ML-HSE06, on the structure from r2SCAN+rVV10 predicts that ZrSnS3 (P2/c, #13) has an optical dielectric constant ε∞ calculated with HSE06 of 8.7.
ML-DFT-r2SCAN gives Dy5Zn6In45Ir9 (R32, #155) a formation enthalpy of -0.31 eV atom⁻¹.
ML-DFT-HSE06 gives ZnFeMnO4 (C2/m) an estimated VBM–CBM gap of 2.04 eV.
ML-DFT-r2SCAN predicts that KRb4B4H3Os2O16 (C2/c) (at 300 K) has an isotopically pure lattice thermal conductivity of 0.85 W/m·K.
ML-DFT-r2SCAN predicts that a film of Au3Sn on a-SiO2 (remark: a learned potential made the glass) has a rigid work of separation of 0.06 J m-2.
ML-r2SCAN+U predicts that Cu2InBO5 (C2/m, #12) (remark: without LO-TO splitting) has an ω_max(Γ) of 1219 1/cm.
ML-r2SCAN+rVV10 gives Tl3SbBr6 (P21/c, #14) a conduction-band effective mass of 0.54 m_e.
ML-r2SCAN+rVV10 gives the (100) surface of SiAsS3 (C2/m, #12) an ionization potential of 5.78 eV.